Rough figures, taken from calculations and perturbed at random

tetragonal SrTiO3, Mg occupying one Ti site immediately neighbouring a vacancy left by a missing Sr atom | approximate HSE06 (remark: sensitive to the host's soft mode; the perfect host can distort, which the reference lacks; the host may rearrange around Mg_Ti–v_Sr(0); Mg_Ti–v_Sr(-4) may not be converged) | ε(0/-4) above the valence band maximum 1.27 eV
α-quartz SiO2 [P3221], C atom occupying a Si site paired with a Ge_Si substitution | approximate HSE06 (remark: the host may rearrange around C_Si–Ge_Si(-2)) | charge-conserving binding energy for C_Si(0) + Ge_Si(-1) + e⁻ → C_Si–Ge_Si(-2) 2.23 eV